These calculated values have been blurred a little, so none is exact

α-Al2O3 (R-3c), nearest-neighbour pair of an extra H atom between lattice sites and La on the Al sublattice | approximate HSE06 | energy of the +1/-1 transition above the valence band top 5.88 eV
bulk hexagonal BN, substitutional C on the N site and a single B vacancy side by side | approximate HSE06 (remark: C_N–v_B(+1) can rearrange into a lower defect; C_N–v_B can rearrange into a lower defect) | transition level above valence band (+1/-1) 2.04 eV
α-quartz SiO2 (P3221), N replacing an O atom paired with a Na atom at an interstitial site | approximate HSE06 | +1/0 thermodynamic level (from VBM) 2.25 eV
HfO2 (Pca21), Y on Hf's site next to a vacancy of O | approximate HSE06 | ε(+2/+1) − E_V 0.13 eV